Properties predicted by machine learning for possibly hypothetical materials (not first-principles results).

Formula, Space group, Functional, Remark, Result
ordered Sn4SbTe1.8Se1.2, P3m1, ML-PBEsol + spin-orbit coupling, -, electrical resistivity at 300 K 95 μΩ·cm
YMg3P3, P63/mmc, ML-HSE06, -, ion-clamped dielectric constant 7.82
GdPtSbO6, P312, ML-r2SCAN and HSE06, -, ε_s 11.7
Ba2In3Ga5, C2/m, ML-r2SCAN, -, bulk modulus 46.0 GPa
La8O8Te3Se, P4/mmm, ML-r2SCAN, -, ε_s 23.0
Sc2SiO5, Cm, ML-r2SCAN, without LO-TO splitting, highest-frequency Γ mode without LO–TO splitting 979 cm-1
Pb4O(PO4)2, P21/c, ML-r2SCAN, -, hole mass 4.3 m₀
amorphous As76S24 oxide, -, ML-r2SCAN+rVV10, a learned potential made the glass, ΔE_form -1.49 eV atom⁻¹
apatite-type Ba5(AsO4)3Cl, -, ML-r2SCAN, -, ion-clamped dielectric constant 3.05
"Hf5Si3 on Si(001), with segregated Sc", -, ML-r2SCAN with HSE06 band edges, this method failed a lab check, barrier height Φ_Bn 0.26 eV
GaVO4, Pbcn, ML-r2SCAN, -, CBM effective mass 2.9 m₀
Sn(100)–SnSe2 monolayer interface, -, ML-r2SCAN+rVV10 with HSE06 band edges, this method failed a lab check, barrier height Φ_Bn 0.06 eV